Surrogate-model predictions

* cubic diamond (C), defect pair of a substitutional Ga atom and a substitutional S atom: ML-estimated DFT-HSE06 (remark: shallow levels aren't counted) trap level E_t − E_v (−/0) 4.48 eV
* 4H-SiC, defect pair of As incorporated on the C sublattice and S incorporated on the C sublattice: ML-predicted DFT-HSE06 (remark: shallow levels aren't counted) trap depth E_c − E_t (0/+) 0.02 eV
* tetragonal GeO₂ (No. 136), diffusion of interstitial H, rutile, q = -1: ML-predicted DFT-HSE06 migration barrier 0.7 eV
* monoclinic HfO2 (P21/c), P on O's site next to Re on Hf's site: estimated DFT-HSE06 binding energy E_b (isolated defects minus complex) for P(O)⁺ + Re(Hf)⁺ → (P(O)–Re(Hf))²⁺ 1.64 eV
* cubic BAs (F-43m), Sc on B's site next to interstitial H: ML-predicted DFT-HSE06 binding energy E_b (isolated defects minus complex) for Sc(B)⁰ + Hᵢ⁺ → (Sc(B)–Hᵢ)⁺ 0.72 eV
* corundum (Al₂O₃), defect pair of Ca incorporated on the Al sublattice and Ni in an interstitial position: estimated DFT-HSE06 binding energy E_b (isolated defects minus complex) for n-type limit, E_F = E_c 0.09 eV
* wurtzite AlN (P63mc), Ge on Al's site next to Sn on Al's site: ML-DFT-HSE06 binding energy E_b (isolated defects minus complex) for E_F = E_v + E_g/2 -0.55 eV
* zinc-blende InP (F-43m), F on P's site next to Zn on In's site: estimated DFT-HSE06 binding energy E_b (isolated defects minus complex) for F(P)⁰ + Zn(In)⁻ → (F(P)–Zn(In))⁻ 0.36 eV
* ceria (CeO2) (Fm-3m), In on Ce's site next to Mg on Ce's site: surrogate DFT-HSE06 binding energy E_b (isolated defects minus complex) for neutral pair from neutral constituents 0.94 eV
* cubic Y₂O₃ (No. 206), diffusion of interstitial Ge, bixbyite, q = -2: ML-predicted DFT-r2SCAN migration barrier 1.34 eV
* cubic ZnSe (No. 216), diffusion of interstitial C, zinc-blende, q = 0: surrogate DFT-r2SCAN migration barrier 1.03 eV
* CdTe (F-43m), La migration by the interstitial mechanism, zinc-blende, charge +3: ML-DFT-r2SCAN migration barrier 1.1 eV
* tungstenite (WS₂) (No. 194), defect pair of Sc incorporated on the W sublattice and O in an interstitial position: ML-estimated DFT-HSE06 binding energy E_b (isolated defects minus complex) for Sc(W)⁻ + Oᵢ⁰ + h⁺ → (Sc(W)–Oᵢ)⁰ 0.73 eV
* SnO (P4/nmm), C migration by the interstitial mechanism, tetragonal, charge +2: ML-estimated DFT-r2SCAN migration barrier 1 eV
* zincblende Si₀.₅Ge₀.₅, defect pair of As incorporated on the Ge sublattice and Co in an interstitial position, ordered arrangement of the alloy atoms: ML-DFT-HSE06 binding energy E_b (isolated defects minus complex) for As(Ge)⁺ + Coᵢ⁰ → (As(Ge)–Coᵢ)⁺ 0.03 eV
* β-Ga₂O₃ (No. 12), defect pair of Ge incorporated on the Ga sublattice and Zn incorporated on the Ga sublattice: ML-DFT-HSE06 (remark: shallow levels aren't counted) trap level E_t − E_v (0/+) 0.61 eV